Within ML-r2SCAN+rVV10, Co2Bi2PtRh [P63/mmc] is found to have a heat of formation of 0.10 eV atom⁻¹.

Cs5NiO4 [P21/c] (at 300 K) was studied in ML-DFT-r2SCAN, where its isotopically pure κph equals 0.58 W/(m·K).

Zr5Si3 on diamond(001) was studied in ML-DFT-r2SCAN, where its interface energy per unit area equals 3.67 J/m².

CsNb4Cd4AuO15 [Fd-3m] was studied in ML-DFT-r2SCAN, where its εs equals 95.

the β-AlScO3/β-Al1.25In0.25Ga0.5O3 heterojunction grown on β-Ga2O3(010) was studied in an ML model of a dielectric-dependent hybrid with spin–orbit coupling (remark: this method failed a lab check), where its valence band step from β-Al1.25In0.25Ga0.5O3 to β-AlScO3 equals 0.20 eV.

Hg0.375Zn0.5Cd0.125Te/CdTe on Hg0.1875Zn0.25Cd0.4375Mg0.125Te(001) was studied in ML-HSE06 with spin–orbit coupling (remark: this method failed a lab check), where its valence band step from CdTe to Hg0.375Zn0.5Cd0.125Te equals 0.19 eV.

LiRhHfO4 [Imma] was studied in ML-DFT-r2SCAN, where its mean κ_lat at room temperature with no phonon–isotope scattering (r2SCAN phonon BTE) equals 12.9 W/(m·K).

Within ML-DFT-r2SCAN, Y3BiS6 [Ia-3] (absolute temperature 300 K) is found to have an isotopically pure κph of 2.80 W/(m·K).

Within ML-DFT-r2SCAN, Cs2SrMg2H8 [R-3m] is found to have an effective mass of a hole (m*h) of 1.72 mₑ.

Within ML-r2SCANh, CdZnSeS [Pca21] is found to have an εs of 8.9.

Within ML-DFT-r2SCAN, a (001)-oriented surface of Ag47DyTe24 [Amm2] is found to have a surface energy σ of 0.23 J/m².

Within ML-DFT-r2SCAN, largely disordered HfY in contact with HfO2, interfacial oxygen 4.5 nm⁻² (remark: a learned potential made the glass) is found to have an unrelaxed Wad of 3.97 J/m².

Within ML-r2SCAN+rVV10, the VC(110) (rock salt structure)/Ba(110) interface (remark: this method failed a lab check) is found to have an ideal work of separation of 2.52 J/m².

Within ML-DFT-r2SCAN, NdCr4Al8 [I4/mmm] is found to have a rigidity modulus of 83 GPa.

Within ML-r2SCAN+rVV10, Sr3As2 [P-3m1] is found to have an electron effective mass m* of 0.42 mₑ.

Within ML-r2SCAN+rVV10, HgS [Pnma] (temperature: 300) is found to have a mean κ_lat at room temperature with no phonon–isotope scattering (r2SCAN phonon BTE) of 1.25 W/(m·K).

Within ML-HSE06 with spin–orbit coupling, the AlAsSb (Sb content 43.75%)/In0.25Al0.75As0.625Sb0.375 heterojunction grown on InAs(001) (remark: this method failed a lab check) is found to have a valence band step from In0.25Al0.75As0.625Sb0.375 to AlAs0.5625Sb0.4375 of -0.06 eV.

Within ML-r2SCAN+rVV10, ML BiOBr/Pt(111) is found to have a work per unit area to rigidly separate the interface of 0.48 J/m².

Within ML-DFT-r2SCAN, CsC2AsH6Te2 [C2/c] is found to have an εs of 6.27.

the β-AlIn0.25Ga0.75O3/β-Al2O3 heterojunction grown on β-Ga2O3(010) was studied in an ML model of a dielectric-dependent hybrid with spin–orbit coupling (remark: this method failed a lab check), where its conduction band step from β-AlIn0.25Ga0.75O3 to β-Al2O3 equals 1.42 eV.

Within ML-r2SCAN+rVV10 with HSE06 band edges, interstitial Cs in CsNaSe [P4/nmm] (in the growth that favours it most) (remark: further charges may be stable) is found to have a formation energy with the Fermi level at midgap of 0.70 eV.

Within ML-r2SCAN+rVV10 with HSE06 band edges, rhombohedral Al2O3(0001) on cubic C(100) is found to have a valence band step from C to Al2O3 of -1.71 eV.

Within ML-DFT-r2SCAN, a (110)-oriented surface of fcc Ge is found to have a work function φ of 4.69 eV.

Within ML-DFT-r2SCAN, TiAlCuO5 [P21/c] is found to have a clamped-ion dielectric permittivity ε(∞) of 6.86.